Estimates for ideal, clean interfaces

crystal	method	interface separation energy [J m-2]
P6/mmm YCu5(10-10) on I4/mmm In(101)	surrogate r2SCAN+rVV10	2.1